Surrogate-model predictions for materials that may not exist (not first-principles results).

We ran ML-r²SCAN on rhombohedral Pd2Ca3 in R-3 and found that its electron-phonon resistivity at 300 K is 19 μΩ cm. When cubic Sc2CuTe4 in Fd-3m is calculated with ML-GGA-PBEsol, the electron-phonon resistivity at 300 K is 51 μΩ cm. When tetragonal Cr4Tl6Hf9Si2B12 in I4/mcm is calculated with ML-r²SCAN, the electron-phonon resistivity at 300 K is 54 μΩ cm. We ran ML-r²SCAN on Li7NpC8 in Fm-3m and found that its electron-phonon resistivity at 300 K is 61 μΩ cm. When tetragonal AuPrSb2 in P4/nmm is calculated with ML-r²SCAN, the electron-phonon resistivity at 300 K is 30 μΩ cm. When Hf2In2N in P-3m1 is calculated with ML-GGA-PBEsol, the electron-phonon resistivity at 300 K is 20 μΩ cm. We ran ML-GGA-PBEsol on orthorhombic RuFe2Nb15Ta21 in Cmcm and found that its electron-phonon resistivity at 300 K is 31 μΩ cm. We ran ML-r²SCAN on orthorhombic Ta2ScC3 in Immm and found that its electron-phonon resistivity at 300 K is 20 μΩ cm. We ran ML-GGA-PBEsol on hexagonal Mn16Zr3Y5As12 in P-62m and found that its electron-phonon resistivity at 300 K is 200 μΩ cm. When rhombohedral Ni4Cu2Ti4Sc3Zr5 in R-3m is calculated with ML-r²SCAN, the electron-phonon resistivity at 300 K is 148 μΩ cm. We ran ML-PBEsol+SOC on orthorhombic AlAg3 in Imm2 and found that its electron-phonon resistivity at 300 K is 6 μΩ cm. When triclinic Zr4Hf4CN7 in P-1 is calculated with ML-r²SCAN, the electron-phonon resistivity at 300 K is 20 μΩ cm. We ran ML-GGA-PBEsol on rhombohedral Sc5SbPd5 in R3m and found that its electron-phonon resistivity at 300 K is 60 μΩ cm. When CaY9In7Pd14 in Fm-3m is calculated with ML-GGA-PBEsol, the electron-phonon resistivity at 300 K is 48 μΩ cm. We ran ML-r²SCAN on cubic Th9Cs2Sb7As3 in F-43m and found that its electron-phonon resistivity at 300 K is 71 μΩ cm. We ran ML-GGA-PBEsol on PuS2 in P4/nmm and found that its electron-phonon resistivity at 300 K is 36 μΩ cm. We ran ML-GGA-PBEsol on FePd2Pt in P4/mmm and found that its electron-phonon resistivity at 300 K is 5 μΩ cm. When orthorhombic Ir2MgLa2 in Immm is calculated with ML-PBEsol+SOC, the electron-phonon resistivity at 300 K is 56 μΩ cm. When monoclinic Cu5Pd2 in C2/c is calculated with ML-r²SCAN, the electron-phonon resistivity at 300 K is 3.2 μΩ cm. When Gd4Si3SnTe3O in P4/nmm is calculated with ML-r²SCAN, the electron-phonon resistivity at 300 K is 39 μΩ cm. We ran ML-r²SCAN on CrRh3Se4 in P-43m and found that its electron-phonon resistivity at 300 K is 98 μΩ cm. When orthorhombic MnYSe3 in Pnma is calculated with ML-r²SCAN, the electron-phonon resistivity at 300 K is 128 μΩ cm. When RuPt2 in P63/mmc is calculated with ML-PBEsol+SOC, the electron-phonon resistivity at 300 K is 20 μΩ cm. When cubic Ga2Y9EuC in I-43m is calculated with ML-GGA-PBEsol, the electron-phonon resistivity at 300 K is 188 μΩ cm.